Neural-network predictions for possibly hypothetical materials

With ML-r2SCAN with HSE06's shift, we obtain for glassy GeO$_2$-ZrO$_2$-La$_2$O$_3$ (25.1 mol% ZrO$_2$ and 4.7 mol% La$_2$O$_3$, balance GeO$_2$) (remark: a learned potential made the glass; this method failed a lab check) a predicted optical gap E$_{opt}$ from Tauc extrapolation of 5.0 eV.

Calculations on amorphous Se63La37 oxide with an ML model of a learned potential yield a density of 4.5 g/cm³.

Calculations on PdCu$_3$ (100)/CaS (100) with ML-r2SCAN+rVV10 with HSE06 band edges (remark: this method failed a lab check) yield a Schottky barrier to the conduction band of 1.0 eV.

Calculations on ZrYN$_2$ (100) [#62] with ML-DFT-r2SCAN yield a work function of 3.3 eV.

Calculations on H on O's site in HfO2 [P21/c] with ML-DFT-HSE06 (remark: further charges may be stable) yield a charge-state transition level (0/-) referenced to the VBM of 5.5 eV.

Calculations on Sr2Cu18Bi4Ir2O [R3m] with ML-DFT-r2SCAN yield an intraband plasma frequency of 2.7 eV.

Calculations on Ni$_6$AuZn$_2$ [#12] with ML-DFT-r2SCAN yield an intraband plasma frequency of 4.6 eV.

Calculations on RbBiMo$_2$O$_8$ [#164] with ML-DFT-r2SCAN yield a clamped-ion permittivity ε$_∞$ computed with the r2SCAN functional of 3.2.

With ML-DFT-r2SCAN, we obtain for NiSc$_2$HfO$_6$ [#146] a CBM effective mass of 14 m₀.

With ML-DFT-r2SCAN, we obtain for La$_2$Y$_{13}$ScO$_{24}$ [#75] a shear modulus of 62 GPa.

With ML-r2SCAN+rVV10 with HSE06 band edges, we obtain for Au (001)/litharge-structured SnO (001) a Schottky barrier to the conduction band of -0.3 eV.

With ML-DFT-r2SCAN, we obtain for KGe$_2$(AsO$_4$)$_3$ (02-21) [#148] an IP of 7.5 eV.

Calculations on glassy Al$_{0.59}$In$_{0.41}$O$_{1.5}$ with ML-r2SCAN+rVV10 (remark: a learned potential made the glass) yield a density of 4.8 g/cm³.

With ML-HSE06 + spin-orbit coupling, we obtain for the GaAs$_{1-x}$Sb$_x$ (x = 0.875)–Zn$_{0.125}$Mg$_{0.875}$S$_{0.3125}$Se$_{0.6875}$ heterointerface, (001) orientation, at the in-plane lattice constant of InP (remark: this method failed a lab check) a barrier height for holes going from GaAs$_{0.125}$Sb$_{0.875}$ to Zn$_{0.125}$Mg$_{0.875}$S$_{0.3125}$Se$_{0.6875}$ of 2.5 eV.

Calculations on Li$_3$Mg$_2$WO$_6$ [#12] with ML-r2SCAN+U yield a CBM effective mass of 4 m₀.

Calculations on Cl$_\text{O}$ in Li$_4$GeO$_4$ [#63] with ML-DFT-HSE06 (remark: further charges may be stable) yield a charge-state transition level (+/0) referenced to the VBM of 4.6 eV.